Crystal  Symmetry  System  Functional  γ_surf [J m-2]
ZrGe  P4/mmm  (100) surface  ML-r2SCAN  1.07
Al3Fe11Co4Si5B4  P4/mmm, no. 123  (110)-oriented surface  ML-r2SCAN  2.21
CuMoO3 (copper molybdenum oxide)  P1, no. 1  (010)-oriented surface  ML-r2SCAN  0.77
Mg2HgCdSe4 (magnesium mercury cadmium selenide)  I-42m, no. 121  (114)-oriented surface  ML-r2SCAN+rVV10  0.57
Cu4ZnS3 (copper zinc sulfide)  C2, no. 5  (111)-oriented surface  ML-r2SCAN+rVV10  0.56
BaO  F-43m  (311) surface  ML-r2SCAN  0.56
Li2Se2IrNiAlSn  R3m, no. 160  (11-20)-oriented surface  ML-r2SCAN  0.74
Y2Rh5Ge2Bi  P4/mbm, no. 127  (100)-oriented surface  ML-r2SCAN  1.28
Nb4Mg4Fe9Os3Sn4  R3, no. 146  (10-11)-oriented surface  ML-r2SCAN+rVV10  2.07
LaAl4Mn2 intermetallic  I4/mmm, no. 139  (001)-oriented surface  ML-PBEsol  1.50
MgGa12 intermetallic  Im-3, no. 204  (100)-oriented surface  ML-r2SCAN  0.53
TaNi7As2 (tantalum nickel arsenide)  I4/mmm, no. 139  (105)-oriented surface  ML-r2SCAN  1.56